Machine-learning estimates, not calculations

crystal & symmetry & system & method & remark & result \\
\hline
bulk 2H-WS2 & - & 1NN complex of Mo substituting for W with the Hf_W substitutional defect & ML-predicted HSE06 & shallow levels aren't counted & 0/-1 ionization level above the VBM 0.17 eV \\
wurtzite GaN & P63mc & Si_N-Zn_Ga complex & ML-predicted HSE06 & shallow levels aren't counted & -1/-2 level relative to the VBM 2.43 eV \\
monoclinic ZrO2 & - & 1NN complex of As at a site normally held by O with substitutional Zn on the Zr site & ML-HSE06 & shallow levels aren't counted & position of the +5/+3 level above the VBM 1.09 eV \\
rutile SnO2 & - & Ga_O-I_O pair & estimated HSE06 & shallow levels aren't counted & +4/+2 thermodynamic level (from VBM) 1.46 eV \\
α-Al2O3 & R-3c & one Hf atom in place of a host Al atom and the N_i defect side by side & ML-estimated HSE06 & shallow levels aren't counted & E(0/-1) − E_VBM 7.22 eV \\
h-BN & P63/mmc & single Na atom replacing B as a nearest neighbour of a single I atom replacing N & surrogate HSE06 & shallow levels aren't counted & 0/-1 thermodynamic level (from VBM) 4.14 eV \\
hexagonal La2O3 & - & Ge on La's site next to interstitial N & ML-estimated HSE06 & shallow levels aren't counted & +4/+3 ionization level above the VBM 1.45 eV \\
HfZrO4 & Pc & vacancy on the Zr sublattice next to Y substituting for Zr, an ordered alloy & ML-HSE06 & shallow levels aren't counted & transition level for -1/-2 relative to the VBM 1.81 eV \\
zinc-blende ZnS & - & complex of substitutional Hf on the Zn site and substitutional Mg on the Zn site at nearest-neighbour separation & ML-predicted HSE06 & shallow levels aren't counted & +1/0 thermodynamic level (from VBM) 2.58 eV \\
B4 ZnO & - & Ti in place of one Zn atom next to a Fe atom at an interstitial site & ML-estimated HSE06 & shallow levels aren't counted & (+2/+1) level measured from the valence band maximum 2.21 eV \\
diamond & - & Be on C's site next to Te on C's site & ML-estimated HSE06 & shallow levels aren't counted & position of the +2/+1 level above the VBM 0.65 eV \\
β-Ga2O3 & - & 1NN complex of the V_Ga defect with one Ta atom in place of a host Ga atom & estimated HSE06 & shallow levels aren't counted & ε(+1/0) above the valence band maximum 1.34 eV \\